ML estimates for real and hypothetical materials.

ML-r2SCAN+rVV10 with HSE06 band edges run on film of Zr(0001) (P63/mmc) on SnF4(001) (I4/mmm) (remark: this method failed a lab check) finished: Schottky barrier to the conduction band = 0.03 eV
ML-r2SCAN+rVV10 with HSE06 band edges run on Cmcm ZrSi2(010) on Fm-3m Rb2Se(111) (remark: this method failed a lab check) finished: Schottky barrier to the conduction band = 0.60 eV
ML-r2SCAN+rVV10 with HSE06 band edges run on film of TiSi(210) (Pnma) on CaPtF6(11-20) (R-3) (remark: this method failed a lab check) finished: Schottky barrier to the conduction band = 1.08 eV
ML-r2SCAN+rVV10 with HSE06 band edges run on film of RhTe(10-11) (P63/mmc) on SnO2(101) (P42/mnm) (remark: this method failed a lab check) finished: Schottky barrier to the conduction band = 0.08 eV
ML-r2SCAN+rVV10 with HSE06 band edges run on film of TaN(10-10) (P-6m2) on CuInS2(101) (I-42d) (remark: this method failed a lab check) finished: Schottky barrier to the conduction band = 0.48 eV
ML-r2SCAN+rVV10 with HSE06 band edges run on film of Ag(111) (Fm-3m) on Ca3V2O8(100) (C2/m) (remark: this method failed a lab check) finished: Schottky barrier to the conduction band = 0.89 eV
ML-r2SCAN+rVV10 with HSE06 band edges run on film of TiN(100) (Fm-3m) on ScAlN2(010) (Pmc21) [wurtzite (10-10)] (remark: this method failed a lab check) finished: Schottky barrier to the conduction band = 1.77 eV
ML-r2SCAN+rVV10 with HSE06 band edges run on film of Pd7Se2(10-1) (P21/c) on MgSiAs2(101) (I-42d) (remark: this method failed a lab check) finished: Schottky barrier to the conduction band = 1.02 eV